Values estimated by a neural network for materials that may not exist:

With ML-r2SCAN+U and PBEsol+U, we obtain for Ca2SnGeO6 in Cmmm a clamped-ion dielectric permittivity ε(∞) of 4.04.
With ML-HSE06, we obtain for KAc2PaS6 in R3 an estimated band gap of 3.35 eV.
Calculations on Sr3CoTiO6 in R-3c with ML-r2SCAN+U yield an effective mass of electrons of 8.5 m_0.
With ML-r2SCAN, we obtain for amorphous Si0.46Y0.32Al0.22O1.73 (remark: a learned potential made the glass) a formation energy of -3.25 eV atom⁻¹.
With an ML model of a dielectric-dependent hybrid with spin–orbit coupling, we obtain for LaAl0.75Y0.25O3/CaTiO3, pseudomorphic on Na0.5Ag0.5TaO3(001) (remark: this method failed a lab check) a barrier height for holes going from the first layer to the second layer of -0.07 eV.
With ML-r2SCAN, we obtain for ZnO (0001) covered by RuAl an interface energy E_int of -0.36 J/m2.
With ML-r2SCAN on a learned potential's paths, we obtain for Ag hopping between interstitial positions in Ag2InFeS4 in I-4 (ion charge: 1, path: the easiest) a migration barrier of 0.07 eV.
Calculations on Si (110) covered by TiPdGe, with Er segregated at the interface with ML-r2SCAN yield an interface energy E_int of 0.11 J/m2.
With ML-r2SCAN, we obtain for Cd4Al6MoO16 in P2 a clamped-ion dielectric permittivity ε(∞) of 3.46.
Calculations on the single-layer MoS2/TiSe2 interface with ML-r2SCAN+rVV10 with HSE06 band edges (remark: this method failed a lab check) yield an n-type Schottky barrier height of 1.24 eV.
Calculations on the (011) face of Ba2ZnSe3 in Pnma (from the bulk band edges) with ML-HSE06 yield an E_vac − E_VBM of 4.59 eV.
With ML-r2SCAN with HSE06's shift, we obtain for amorphous Sn0.13Sb0.32Te0.55 (remark: a learned potential made the glass; this method failed a lab check) an estimated Tauc band gap of 0.53 eV.
With ML-r2SCAN, we obtain for CaY2H8 in P21/m an effective mass of electrons of 0.81 m_0.
With ML-DD-RSH-CAM, we obtain for Sc on the As site (Sc(As)) in ScAs3Se6 in C2/c (remark: further charges may be stable) a charge-state transition level (0/-) referenced to the VBM of 1.19 eV.
With ML-r2SCAN, we obtain for Zr4Zn2Ga3Pd10Pt2 in Amm2 an estimated band gap of 0.00 eV.
With ML-r2SCAN+rVV10, we obtain for amorphous In0.34Ta0.12Te0.54 (remark: a learned potential made the glass) a mass per unit volume of 6.46 g/cm^3.
With ML-r2SCAN, we obtain for tantalum dissolved at low concentration in copper a dissolution energy from the elemental solute of 1.39 eV.
Calculations on AlGaN (75% Al)/InGaN (6.25% In), pseudomorphic on ZnO(10−10) with ML-HSE06 with spin–orbit coupling (remark: this method failed a lab check) yield a barrier height for holes going from the first layer to the second layer of -0.41 eV.
With ML-r2SCAN+rVV10 with HSE06 band edges, we obtain for a C-for-S substitution (C(S)) in zinc thioaluminate in R32 (remark: further charges may be stable) a charge-state transition level (0/-) referenced to the VBM of 1.35 eV.
With ML-r2SCAN+rVV10, we obtain for amorphous Hf0.54Al0.38Zr0.08O1.81 (remark: a learned potential made the glass) a mass per unit volume of 7.25 g/cm^3.
Calculations on β-Ga2O3 (-201) covered by MoNi4 with ML-r2SCAN with HSE06 band edges (remark: this method failed a lab check) yield an n-type Schottky barrier height of 0.52 eV.
Calculations on the single-layer ZrSe3/PdTe2 interface with ML-r2SCAN+rVV10 with HSE06 band edges (remark: this method failed a lab check) yield an n-type Schottky barrier height of 0.41 eV.
With ML-r2SCAN, we obtain for ThVO4Br in R3 an effective mass of electrons of 6.4 m_0.
With ML-r2SCAN+rVV10 with HSE06 band edges, we obtain for Zn2SnO4 (001) [spinel (100)] on top of BaZrO3 (100) a barrier height for holes going from the film to the substrate of 0.10 eV.
Calculations on copper dissolved at low concentration in hafnium in P63/mmc with ML-r2SCAN yield a dissolution energy from the elemental solute of 0.66 eV.
With ML-r2SCAN+rVV10, we obtain for Mg4Te3S in R3m (temperature: 300) an isotopically pure average lattice thermal conductivity at 300 K (r2SCAN, BTE) of 8.2 W/m-K.
Calculations on an O self-interstitial (O(i)) in garnet-type La3Lu2Ga3O12 (growth conditions giving the lowest defect formation energy) with ML-r2SCAN with HSE06 band edges (remark: further charges may be stable) yield an E_form (E_F at midgap) of 2.12 eV.
Calculations on an a-Hf0.8Si0.2O1.71N0.19/single-layer WSe2 gate stack with ML-r2SCAN with hybrid band edges (remark: a learned potential made the glass; this method failed a lab check) yield a barrier height for electrons going from the semiconductor to the insulator of 1.48 eV.
Calculations on the Cd_Sb + Sb_Cd antisite pair in CdSb2O6 in P42/mnm (charge: 0) with ML-r2SCAN+U yield an antisite pair formation energy (nearby sites) of 3.39 eV.
With ML-r2SCAN+rVV10, we obtain for RbBaScCl6 in P-31c an effective mass of electrons of 29 m_0.
With ML-r2SCAN+rVV10, we obtain for a film of Cu (111) on SiB3 (110) (remark: this method failed a lab check) a work of separation W_sep of 2.69 J/m2.
With ML-r2SCAN+rVV10, we obtain for bilayer V2CS2 (remark: this method failed a lab check) an ideal work of separation of 0.401 J/m2.